Surrogate-model predictions

The La_Al-Feᵢ complex in theta-aluminium oxide was studied in surrogate DFT-HSE06, where its binding energy (positive if they attract) (La_Al(0) + Fe_i(+2) → La_Al–Fe_i(+2)) equals 0.35 eV. Within surrogate DFT-HSE06, a vacancy of Hf next to interstitial Cu in monoclinic HfO2 (P21/c) is found to have a binding energy (positive if they attract) (v_Hf(-1) + Cu_i(+2) → v_Hf–Cu_i(+1)) of 2.9 eV. Within ML-DFT-HSE06, Hf on Ga's site next to Si on Ga's site in zinc-blende GaAs (F-43m) is found to have a binding energy (positive if they attract) (between neutral defects) of -0.22 eV. Within estimated DFT-HSE06, As on O's site next to Ge on Ga's site in beta-Ga2O3 (C2/m) is found to have a binding energy (positive if they attract) (As_O(+1) + Ge_Ga(+1) → As_O–Ge_Ga(+2)) of -0.28 eV. Sn on Si's site next to a vacancy of Si in Si2N2O (Cmc21) was studied in ML-estimated DFT-HSE06, where its binding energy (positive if they attract) (Fermi level at the valence band's top) equals 1.2 eV. Al on Zr's site next to P on Zr's site in monoclinic ZrO2 (P21/c) was studied in surrogate DFT-HSE06, where its binding energy (positive if they attract) (Al_Zr(-1) + P_Zr(-3) → Al_Zr–P_Zr(-4)) equals 0 eV. The O_C-Niᵢ complex in carbon (Fd3̄m) was studied in ML-DFT-HSE06, where its binding energy (positive if they attract) (O_C(0) + Ni_i(0) → O_C–Ni_i(0)) equals 2.72 eV.